A fitted model's guesses for known or invented materials (not calculations):

Crystal; Symmetry; Theory; Hole effective mass [m0]
tetragonal FrTaI6; P-4, #81; ML-r2SCAN+rVV10; 1.41
MgReN3; P21; ML-r²SCAN; 3.7
monoclinic BaZnSn2Se6; P21, #4; ML-r2SCAN+rVV10; 1.25
orthorhombic Fe2F7; Imma, #74; ML-r2SCAN+U; 4.4
triclinic PrTm2MnNb8O24; P1, #1; ML-r2SCAN+U; 12.3
cubic Cs2MnGeF6; Fm-3m, #225; ML-r2SCAN+rVV10; 2.35
MgV2O4; Cm; ML-r2SCAN+U; 7.0
tetragonal CsBaTa2O6F; P4/mmm, #123; ML-r2SCAN+U; 2.34
PH40PdC32NCl4; P-1; ML-r2SCAN+rVV10; 20.0
trigonal La3Ga5SiO14; P3, #143; ML-r²SCAN; 7.0
triclinic PBi7Sb6O24; P1, #1; ML-r²SCAN; 7.1
triclinic Sr5Mo2P7; P-1, #2; ML-r2SCAN+rVV10; 2.88